According to ML-r2SCAN with HSE06 band edges, Sr5Si3 on N-terminated diamond(001) (remark: this method failed a lab check) has an electron Schottky barrier of 3.30 eV.

According to ML-r²SCAN, Ga and Ni on each other's sites in NiGa5 (I4/mcm) (charge: 0) has an E_f (close antisite pair) of 1.47 eV.